According to ML-r2SCAN meta-GGA, the a-HfSiO4–crystalline WAlC2 interface (remark: a learned potential made the glass) has a unrelaxed work of separation of 1.29 J/m².
According to ML-r2SCAN meta-GGA, the a-ZrO2–Pt3Lu interface (remark: a learned potential made the glass) has a unrelaxed work of separation of 2.43 J/m².
At the ML-r2SCAN meta-GGA level, the a-HfSiO4–Y3Ta interface (remark: a learned potential made the glass) shows a unrelaxed work of separation of 3.18 J/m².
According to ML-r2SCAN meta-GGA, the a-SiO2–crystalline Ta3W interface (remark: a learned potential made the glass) has a unrelaxed work of separation of 2.54 J/m².